Estimates, from a fitted model

Cs3BiSe3 features an ML-estimated highest phonon frequency of 185 cm⁻¹.
ordered Cs0.5Rb0.5Cl features an ML-estimated highest phonon frequency of 119 cm⁻¹.
CsCuH3 features an ML-estimated highest phonon frequency of 2008 cm⁻¹.